# Predictions of a model fitted to DFT for real and hypothetical materials (not calculations)

CaMg2Co3Pd24 (Pmmm) was studied in ML-DFT (r2SCAN), where its elastic modulus c44 equals 69.1 GPa. ZnBeSe2 (I-42d) was studied in ML-DFT (r2SCAN), where its elastic modulus c44 equals 53.2 GPa. Within ML-DFT (r2SCAN), Ca2Zr4Ta4C9 (R-3m) is found to have an elastic modulus c44 of 116.4 GPa. C26H16MnN4O4 (P-1) was studied in ML-r2SCAN+rVV10, where its elastic modulus c44 equals 8.9 GPa. PtCu2Al (R-3m) was studied in ML-DFT (r2SCAN), where its elastic modulus c44 equals 52.0 GPa. CuSnAl4S8 (P1) was studied in ML-DFT (r2SCAN), where its elastic modulus c44 equals 22.6 GPa. Cs3Zn(NO3)I4 (Pnma) was studied in ML-DFT (r2SCAN), where its elastic modulus c44 equals 4.8 GPa. Ge5PdC4 (P4/mmm) was studied in ML-DFT (r2SCAN), where its elastic modulus c44 equals 54.0 GPa. Within ML-r2SCAN+rVV10, Br2O5 (P6_3/mmc) is found to have an elastic modulus c44 of 9.0 GPa. Within ML-DFT (r2SCAN), SnAs5 (P21/m) is found to have an elastic modulus c44 of 22.0 GPa. Er2NiGe2 (R3m) was studied in ML-DFT (r2SCAN), where its elastic modulus c44 equals 57.2 GPa. Within ML-DFT (r2SCAN), CaCo2GeSi (I4mm) is found to have an elastic modulus c44 of 87.1 GPa. Within ML-DFT (r2SCAN), Co3Cr3Si2 (R32) is found to have an elastic modulus c44 of 143.4 GPa. Within ML-r2SCAN+rVV10, Li10InGa2S9 (C2/m) is found to have an elastic modulus c44 of 23.9 GPa. BaCaZnGe (F-43m) was studied in ML-DFT (r2SCAN), where its elastic modulus c44 equals 23.3 GPa. TiPtSc2 (F-43m) was studied in ML-DFT (r2SCAN), where its elastic modulus c44 equals 56.1 GPa. Gd7YO12 (I2_12_12_1) was studied in ML-r2SCAN and HSE06, where its elastic modulus c44 equals 67.8 GPa. Within ML-DFT (r2SCAN), YScZn4 (P6/mmm) is found to have an elastic modulus c44 of 52.2 GPa. Within ML-DFT (r2SCAN), YMgCo2Al7 (Pbam) is found to have an elastic modulus c44 of 75.9 GPa. Cu2SeS (P-4m2) was studied in ML-DFT (r2SCAN), where its elastic modulus c44 equals 26.8 GPa. Within ML-DFT (r2SCAN), Tl6TeS2 (P31m) is found to have an elastic modulus c44 of 9.9 GPa. Within ML-r2SCAN+rVV10 and r2SCAN, MgBe4Te5 (P3m1) is found to have an elastic modulus c44 of 28.3 GPa. SrSi2S4 (R-3m) was studied in ML-r2SCAN+rVV10, where its elastic modulus c44 equals 7.8 GPa. ZrCu4Rh (F-43m) was studied in ML-DFT (r2SCAN), where its elastic modulus c44 equals 72.4 GPa.